# Properties predicted by machine learning for possibly hypothetical materials

Within ML-r2SCAN, Ba<sub>2</sub>CaPt<sub>4</sub>Ge<sub>3</sub> (No. 115) is found to have a CIE L* of 71.2. Within ML-r2SCAN, Hf<sub>2</sub>Co<sub>2</sub>SnSb (No. 150) is found to have a CIE L* of 74.0. Within ML-r2SCAN, HgW<sub>6</sub>Se<sub>8</sub> (No. 148) is found to have a CIE L* of 69.1. PuGa<sub>2</sub> (No. 227) was studied in ML-r2SCAN, where its CIE L* equals 79.6. Ca<sub>2</sub>Pt<sub>4</sub>InSi<sub>3</sub> (No. 115) was studied in ML-r2SCAN, where its CIE L* equals 81.5. Within ML-r2SCAN, V<sub>2</sub>Zn<sub>3</sub> (No. 139) is found to have a CIE L* of 79.7. Within ML-r2SCAN, Ca2NbTe3 (R-3m) is found to have a CIE L* of 58.2. Co<sub>5</sub>Ge (No. 65) was studied in ML-r2SCAN, where its CIE L* equals 81.2. Within ML-r2SCAN, Mg<sub>12</sub>Sc<sub>11</sub>NiAg<sub>2</sub>Pd<sub>4</sub> (No. 160) is found to have a CIE L* of 79.7. SrReO<sub>2</sub>V (No. 51) was studied in ML-r2SCAN, where its CIE L* equals 70.1. Pd6Zn2In (C2/m) was studied in ML-r2SCAN, where its CIE L* equals 81.9. Within ML-r2SCAN, La<sub>2</sub>Rh<sub>5</sub>P<sub>2</sub> (No. 123) is found to have a CIE L* of 78.4. Within ML-r2SCAN, Pd<sub>3</sub>RhTe<sub>6</sub> (No. 146) is found to have a CIE L* of 80.9. La<sub>3</sub>HfAs<sub>4</sub> (No. 65) was studied in ML-r2SCAN+rVV10, where its CIE L* equals 67.0. Within ML-r2SCAN, Mg<sub>5</sub>Pd<sub>6</sub>As (No. 25) is found to have a CIE L* of 80.7. Within ML-r2SCAN, Ba8PtAu4 (R-3m) is found to have a CIE L* of 81.1.